Surrogate-model predictions

We ran ML-predicted r2SCAN+rVV10 on LaNi$_{2}$(111) (Fd$\bar{3}$m) grown on ZrTe$_{2}$(0001) (P$\bar{3}$m1) and found that its work of separation is 1.4 J/m².
We ran ML-predicted r2SCAN+rVV10 on Cs$_{2}$HgO$_{2}$(001) (I4/mmm) grown on In$_{2}$O$_{3}$(100) (Ia$\bar{3}$) and found that its work of separation is 0.9 J/m².